Estimated by a model fitted to DFT

PdSe2(001) covered by Zr5Si3(10-10) by ML-r2SCAN+rVV10 (remark: this method failed a lab check: work of separation) -> W_sep 2.71 J/m²
OsSi(100) covered by VP(10-10) by ML-r2SCAN+rVV10 (remark: this method failed a lab check: work of separation) -> W_sep 3.06 J/m²
Ag(001)/lithiophosphate-structured Li3PO4(010) stack by ML-r2SCAN+rVV10 (remark: this method failed a lab check: a work of adhesion's change between two substrates) -> W_sep 0.53 J/m²
P63/mmc Nb2GaC(10-10) on Pm-3m SrHg(110) by ML-r2SCAN+rVV10 -> W_sep 1.5 J/m²